Estimated by a model fitted to DFT

zinc-blende ZnS, Sb(i) [+1]
functional: surrogate r2SCAN
migration barrier: 0.69 eV

β-Ga2O3, complex of Mo in place of one Ga atom and Na in place of one Ga atom
functional: ML-predicted HSE06
binding energy of the neutral pair: 4.47 eV

bulk 2H-MoS2, Ba on Mo's site next to Cl on S's site
functional: ML-estimated HSE06
association energy for Ba_Mo(-2) + Cl_S(+1) → Ba_Mo–Cl_S(-1): 1.49 eV

cubic diamond (C), N on C's site next to interstitial O
functional: estimated HSE06
equilibrium binding energy at the valence band's top: 1.26 eV

monoclinic HfO2, Si_Hf-K_i pair
functional: estimated HSE06
binding energy associated with Si_Hf(0) + K_i(+1) → Si_Hf–K_i(+1): 0.9 eV

HfSiO4 [I41/amd], Ba occupying one Si site and a single Cl atom replacing O side by side
functional: ML-HSE06
energy released by the reaction Ba_Si(-2) + Cl_O(-1) → Ba_Si–Cl_O(-3): 0.33 eV

β-Si3N4, first-neighbour pair formed by the C_i defect and Hf occupying one Si site
functional: ML-predicted HSE06
remark: shallow levels aren't counted
energy of the 0/-1 transition below the conduction band bottom: 2.54 eV

SnO2, As_O + V_O complex, q = +1, rutile
functional: estimated r2SCAN
rate-limiting migration barrier: 2.47 eV